Estimates, from a fitted model

For each compound: ML-estimated thermal conductivity [W/(m K)]; ML-estimated Debye temperature Θ_D [kelvin]; ML-estimated linear thermal expansion coefficient [10⁻⁶ K⁻¹]; ML-estimated Young modulus [gigapascals]
LiY0.47Lu0.53F4 is 4.16 386 13 95
Ce4As2S3 is 1.73 265 13 97
Au0.75Ag0.2In0.92Pb0.08Te2 is 0.67 153 11 40.9
CoAg5OsO6 is 1.12 231 11 77
Fe4ScP12 is 9.5 698 9 282
Li0.3375InCu0.1125Ag0.5Te2 is 0.99 165 10 34.9
RbBaF3 [Pm-3m] is 1.85 248 22 45.5
CsDyO2 [R-3m] is 2.06 299 13 120
RbSc(WO4)2 is 2.56 258 10 52
PbBr is 1.94 111 31 20.8
VSe1.48S0.52 is 2.64 228 15 52
Ca3SbP is 2.03 326 15 73
YErTmLuSi4O14 is 3.56 497 3.6 174
La3Sc13O24 is 4.43 607 9 229
K3LiTe2 is 1.48 181 33 22.8
TlBiO2 is 1.86 157 16 39.4